Estimates, from a fitted model

# ML-estimated bulk modulus B [gigapascals]; ML-estimated highest zone-center phonon frequency [cm-1]; ML-estimated volume per atom [Å³ per atom]; ML-estimated linear thermal expansion coefficient [10⁻⁶/K]
GdPd<sub>2</sub> is 122, 200, 18.41, 12
YCrS<sub>0.7</sub>O<sub>3.3</sub> is 134, 840, 12.91, 7.5
LaRh<sub>0.6</sub>Mn<sub>0.4</sub>O<sub>3</sub> is 153, 630, 12.29, 10
Ce<sub>2</sub>Si<sub>4</sub>N<sub>6</sub>Ba is 132, 950, 14.04, 6.7
Na<sub>4</sub>B<sub>24</sub> is 132, 1300, 9.71, 10
Zn<sub>2</sub>C<sub>3</sub>O<sub>8</sub> is 81, 1600, 10.03, 13
TiLi is 40.5, 350, 18.55, 22
MnAl<sub>2</sub>WO<sub>6</sub> is 185, 810, 10.08, 6.9
HfVZrS<sub>0.96</sub>Se<sub>0.04</sub> is 144, 380, 17.57, 8
Sr<sub>2</sub>SmPO<sub>6</sub> is 131, 940, 13.52, 10
RbSrMg2F7 is 61, 570, 14.14, 19
K<sub>5</sub>FeO<sub>4</sub> is 42.1, 560, 19.43, 23
K<sub>4</sub>SrSnS<sub>5</sub> is 22.9, 350, 29.1, 24
Ge<sub>4</sub>Mo<sub>2</sub>O is 152, 450, 15.38, 10
Mg<sub>7</sub>CoGe<sub>4</sub> is 65, 310, 18.99, 17
Nb3Pt0.83Au0.17 is 232, 260, 17.26, 7.4
CuRuS<sub>1.2</sub>O<sub>1.8</sub> (Pnma) is 127, 640, 12.91, 7.9
CsMgH<sub>3</sub> is 20.4, 1100, 17.46, 23
F2 is 4.01, 1100, 15.15, 44
SrBe<sub>2</sub>Hg<sub>4</sub>Te<sub>7</sub> is 39.5, 480, 29.5, 12
Sc2SrAl2O7 is 163, 820, 11.17, 8
MnGeS is 59, 320, 17.90, 16
CoB<sub>2</sub> (cobalt diboride) is 255, 890, 7.46, 9
Fe<sub>0.902</sub>B<sub>0.098</sub> is 169, 510, 11.22, 10
MnMgIr is 131, 300, 15.36, 11
CsY<sub>2</sub>NbO<sub>6</sub> is 109, 800, 15.28, 9
pyrochlore In<sub>2</sub>Ir<sub>2</sub>O<sub>7</sub> is 224, 690, 11.46, 5.6
MnNi<sub>2</sub>O is 148, 340, 10.90, 12
Ge<sub>2</sub>Cl<sub>2</sub>O<sub>3</sub> is 18.0, 980, 20.3, 18
Pr<sub>2</sub>WO<sub>6</sub> is 131, 850, 14.13, 6.7
In<sub>2</sub>Sn is 41.6, 110, 27.0, 25
La<sub>0.91</sub>Sr<sub>0.09</sub>B<sub>6</sub> is 171, 1200, 10.33, 6.0